What's the ML-estimated volume per atom of CeCd2PtS6? It's 20.2 Å^3.
ML-estimated Vickers hardness H_V (Ni3SnF8): 4.6 GPa
# ML-estimated Debye temperature of HfFeF6 (Fm-3m): 343 K
ML-estimated lattice constant of SmPt0.0181Cr0.8879Ge3 [P63/mmc] is 6.8 ångströms at RT.
The ML-estimated band gap of ScSI0.8Br0.2 lies near 2.6 eV.
cubic KZnNiF6 (Fd-3m, no. 227) sample notes — ML-estimated lattice parameter a should be 7.94 Å.
Datasheet — ScV3O9 (C2/c)
ML-estimated band gap ........ 2.75 eV
Likewise, RuGeO4 possesses an ML-estimated highest Γ-point phonon frequency of 753 wavenumbers.